Properties predicted by machine learning for possibly hypothetical materials.

ML-r²SCAN+rVV10 gives the (11-20) surface of Zn3Se2S (space group P3m1) an ionization potential (IP) of 6.08 eV.

ML-r²SCAN+U predicts that the (101) surface of B2GeO4 (space group Pnma) has an ionization potential (IP) of 6.47 eV.

ML-r²SCAN+rVV10 gives the (10-13) surface plane of cadmium(II) selenide (space group P63mc) an ionization potential (IP) of 5.84 eV.

ML-r²SCAN+U predicts that the (310) surface plane of Nd2Be2SiO7 (space group P-421m) (remark: 4f levels left out) has an ionization potential (IP) of 6.06 eV.

ML-r²SCAN+rVV10 gives the (112) surface plane of lithium perchlorate (space group Cmcm) an ionization potential (IP) of 8.36 eV.

ML-DFT (r2SCAN) predicts that the (100) surface plane of BaHf2O5 (space group C2/m) has an ionization potential (IP) of 5.16 eV.

ML-DFT (r2SCAN) gives the (110) surface plane of NaCaBiMoO6 (space group Pna21) an ionization potential (IP) of 5.74 eV.

ML-DFT (r2SCAN) gives the (010) surface plane of Ca2AlTaN4 (space group Pc) an ionization potential (IP) of 3.59 eV.